Machine-learning estimates, not calculations

| formula | theory | W_sep [J m-2] |
|---|---|---|
| C2/m TaSb2(10-1) on Pm-3m TbHg(100) | surrogate r2SCAN+rVV10 | 2.5 |